Estimates, from a fitted model

ML-estimated highest phonon frequency [cm⁻¹]
VGe2: 288
CuS1.96O0.04: 533
Cs2.99Rb0.01Sb2Cl9: 307
BiGa3Cl6 (C2): 387
As0.4Ge0.6: 248
CsTl0.792Rb0.108Cl3 (Fm-3m): 283
Ti6Y2Ba9Te2O22: 819
Li3ScAl11.52Pt0.48: 392